# Approximate values from a learned model for possibly hypothetical materials

When a Nb₄N₅/ZnSe(001) Schottky junction is calculated with ML-r2SCAN with HSE06 band edges (remark: this method failed a lab check), the electron barrier is 1.14 eV. We ran ML-r2SCAN with HSE06 band edges on an ErS/4H-SiC(0001̄) Schottky junction (remark: this method failed a lab check; 4f levels left out) and found that its electron barrier is 2.87 eV. When a NbCr₂/Ge(111) Schottky junction is calculated with ML-r2SCAN with HSE06 band edges (remark: this method failed a lab check), the electron barrier is 0.52 eV. When an Au₃In/O-terminated diamond(001) Schottky junction is calculated with ML-r2SCAN with HSE06 band edges (remark: this method failed a lab check), the electron barrier is 3.08 eV. We ran ML-r2SCAN with HSE06 band edges on a TaSn₂/GaN(101̄0) Schottky junction (remark: this method failed a lab check) and found that its electron barrier is 0.87 eV. When Sc3In on Si(001), with segregated Ge is calculated with ML-r2SCAN with HSE06 band edges (remark: this method failed a lab check), the electron barrier is 0.13 eV. When a TiCr₂/InGaAs₂(001) Schottky junction is calculated with ML-r2SCAN with HSE06 band edges (remark: this method failed a lab check), the electron barrier is -0.06 eV. When NbCrN on Ge(110) is calculated with ML-r2SCAN with HSE06 band edges (remark: this method failed a lab check), the electron barrier is 0.54 eV. We ran ML-r2SCAN with HSE06 band edges on a Pt₃Pb/InGaP₂(001) Schottky junction (remark: this method failed a lab check) and found that its electron barrier is 0.92 eV. When a TiAl₃/CdTe(001) Schottky junction is calculated with ML-r2SCAN with HSE06 band edges (remark: this method failed a lab check), the electron barrier is 0.30 eV. When a SnP₃/GaN(101̄0) Schottky junction is calculated with ML-r2SCAN with HSE06 band edges (remark: this method failed a lab check), the electron barrier is 0.69 eV. We ran ML-r2SCAN with HSE06 band edges on ScB12 on InGaAs2(001) (remark: this method failed a lab check) and found that its electron barrier is -0.21 eV. We ran ML-r2SCAN with HSE06 band edges on a Cr₃Ga/CdSe(101̄0) Schottky junction (remark: this method failed a lab check) and found that its electron barrier is -0.15 eV. We ran ML-r2SCAN with HSE06 band edges on a Sc₅Sn₃/H-terminated diamond(001) Schottky junction (remark: this method failed a lab check) and found that its electron barrier is 4.66 eV. When a RhSn/N-terminated diamond(001) Schottky junction is calculated with ML-r2SCAN with HSE06 band edges (remark: this method failed a lab check), the electron barrier is 3.37 eV. We ran ML-r2SCAN with HSE06 band edges on a CuAl/AlN(101̄0) Schottky junction (remark: this method failed a lab check) and found that its electron barrier is 2.65 eV. When a ScGa/AlGaSb₂(001) Schottky junction is calculated with ML-r2SCAN with HSE06 band edges (remark: this method failed a lab check), the electron barrier is 0.36 eV. When a Zr₂Cu/GaN(0001) Schottky junction is calculated with ML-r2SCAN with HSE06 band edges (remark: this method failed a lab check), the electron barrier is 1.01 eV. We ran ML-r2SCAN with HSE06 band edges on a RhSn/AlGaN₂(0001) Schottky junction (remark: this method failed a lab check) and found that its electron barrier is 1.57 eV. We ran ML-r2SCAN with HSE06 band edges on a CrB/BeTe(001) Schottky junction (remark: this method failed a lab check) and found that its electron barrier is 2.01 eV. We ran ML-r2SCAN with HSE06 band edges on a Ni₂Ge/GaN(0001) Schottky junction (remark: this method failed a lab check) and found that its electron barrier is 1.12 eV. We ran ML-r2SCAN with HSE06 band edges on a Lu₅Si₃/ZnO(0001̄) Schottky junction (remark: this method failed a lab check) and found that its electron barrier is -0.13 eV. When Pt2Sn3 on GaAs(001) is calculated with ML-r2SCAN with HSE06 band edges (remark: this method failed a lab check), the electron barrier is 0.76 eV. We ran ML-r2SCAN with HSE06 band edges on a Zr₃Cu₄Si₂/BAs(001) Schottky junction (remark: this method failed a lab check) and found that its electron barrier is 1.08 eV.